Machine-learning estimates, not calculations

LaMg(110) on a LaCuO₃(11-20) substrate | ML-estimated r2SCAN+rVV10 | work of separation: 7.98 J/m²
PtTe(0001) on a MoSi₂(110) substrate | ML-estimated r2SCAN+rVV10 | work of separation: 1.31 J/m²
Ru(0001) on a NbIr₃(111) substrate | ML-estimated r2SCAN+rVV10 | work of separation: 6.18 J/m²
NbP(001) on a MoSi₂(110) substrate | ML-estimated r2SCAN+rVV10 | work of separation: 4.63 J/m²
Ni₂Ge(100) on a TaSb₂(10-1) substrate | ML-estimated r2SCAN+rVV10 | work of separation: 1.65 J/m²
Ru(0001) on a Ti₃InN(111) substrate | ML-estimated r2SCAN+rVV10 | work of separation: 5.01 J/m²
TiAl(101)/Ru-terminated RuSi(111) stack | ML-estimated r2SCAN+rVV10 (remark: this method has passed no lab check, and failed one on pairs that react) | work of separation: 4.04 J/m²
K(110) on an Y₂SiO₅(20-1) substrate | ML-estimated r2SCAN+rVV10 (remark: this method failed a lab check: work of separation) | work of separation: 0.54 J/m²
ZrW₂(100) on a SiSe₂(010) substrate | ML-estimated r2SCAN+rVV10 (remark: this method failed a lab check: work of separation) | work of separation: 2.55 J/m²
Tl(0001)/Si-terminated Ti₃SiC₂(0001) stack | ML-estimated r2SCAN+rVV10 (remark: this method has passed no lab check, and failed one on pairs that react) | work of separation: 1.31 J/m²
PdCoO₂(01-12) on a Ni(110) substrate | ML-estimated r2SCAN+rVV10 | work of separation: 2.69 J/m²
Ni₂In₃(10-10) on a RuAs₂(010) substrate | ML-estimated r2SCAN+rVV10 (remark: this method failed a lab check: work of separation) | work of separation: 2.23 J/m²
ThP(100) on an In(101) substrate | ML-estimated r2SCAN+rVV10 | work of separation: 1.2 J/m²
CrO₂(110) on a Bi₂O₂Se(101) substrate | ML-estimated r2SCAN+rVV10 (remark: this method failed a lab check: work of separation) | work of separation: 0.79 J/m²
Fd-3m Ti2C(111) on P63/mmc K3Bi(10-10) | ML-estimated r2SCAN+rVV10 (remark: this method failed a lab check: work of separation) | work of separation: 1.05 J/m²
Ca₂SnO₄(010) on a K₂PdCl₆(111) substrate | ML-estimated r2SCAN+rVV10 | work of separation: 0.83 J/m²
RuAl(100) on a BaCu₂S₂(001) substrate | ML-estimated r2SCAN+rVV10 (remark: this method failed a lab check: work of separation) | work of separation: 3.41 J/m²
RuO₂(110) on a BaS(100) substrate | ML-estimated r2SCAN+rVV10 (remark: this method failed a lab check: work of separation) | work of separation: 0.96 J/m²
AgAlTe₂(110) on a TiO₂(100) [P4₂/mnm] substrate | ML-estimated r2SCAN+rVV10 | work of separation: 0.71 J/m²
Nb(100) on a SnO₂(110) substrate | ML-estimated r2SCAN+rVV10 (remark: this method failed a lab check: work of separation) | work of separation: 3.5 J/m²
ScAs(100) on a PtGe(001) substrate | ML-estimated r2SCAN+rVV10 | work of separation: 1.23 J/m²
TiSe₂(0001) on a ThNi₂(10-10) substrate | ML-estimated r2SCAN+rVV10 | work of separation: 2.07 J/m²
ScSi(111) on a HfS₂(0001) substrate | ML-estimated r2SCAN+rVV10 (remark: this method failed a lab check: work of separation) | work of separation: 0.7 J/m²
LuRh₂(110) on a LiZn(110) substrate | ML-estimated r2SCAN+rVV10 | work of separation: 3.04 J/m²